a platinum(111) coating on carbon(001) (diamond type) was studied in ML-r2SCAN+rVV10 with HSE06 band edges, where its Schottky barrier to the conduction band equals 4.5 eV.

a rhenium(0001) coating on B-type pentoxide-type tantalum pentoxide (111) was studied in ML-r2SCAN+rVV10 with HSE06 band edges, where its Schottky barrier to the conduction band equals 1.1 eV.

Within ML-r2SCAN+rVV10 with HSE06 band edges, a vanadium(110) coating on B-type pentoxide-type niobium pentoxide (111) is found to have a Schottky barrier to the conduction band of 0.3 eV.

a silver(111) coating on orthorhombic perovskite-type sodium tantalate (001) was studied in ML-r2SCAN+rVV10 with HSE06 band edges, where its Schottky barrier to the conduction band equals 0.3 eV.

Within ML-r2SCAN+rVV10 with HSE06 band edges, an iridium(111) coating on sinoite-type disilicon dinitride oxide (110) is found to have a Schottky barrier to the conduction band of 4.6 eV.

an antimony(0001) coating on Hf-terminated orthorhombic perovskite-type strontium hafnate (010) was studied in ML-r2SCAN+rVV10 with HSE06 band edges, where its Schottky barrier to the conduction band equals 3.4 eV.

AgMg(110) on SiO2(111) (α-cristobalite structure) was studied in ML-r2SCAN+rVV10 with HSE06 band edges, where its Schottky barrier to the conduction band equals 3.4 eV.

Within ML-r2SCAN+rVV10 with HSE06 band edges, CuPd(110) on Li3PO4(010) (lithiophosphate structure) is found to have a Schottky barrier to the conduction band of 4.6 eV.

a molybdenum(110) coating on wurtzite-type zinc oxide (11−20) was studied in ML-r2SCAN+rVV10 with HSE06 band edges, where its Schottky barrier to the conduction band equals -0.2 eV.

Na(110) on Hf-ended SrHfO3(010) (orthorhombic perovskite structure) was studied in ML-r2SCAN+rVV10 with HSE06 band edges, where its Schottky barrier to the conduction band equals 0.9 eV.

a CuAu(101) coating on thortveitite-type yttrium disilicate (110) was studied in ML-r2SCAN+rVV10 with HSE06 band edges, where its Schottky barrier to the conduction band equals 2.9 eV.

a tantalum(110) coating on silicon nitride (0001) (α-silicon nitride type) was studied in ML-r2SCAN+rVV10 with HSE06 band edges, where its Schottky barrier to the conduction band equals 3.6 eV.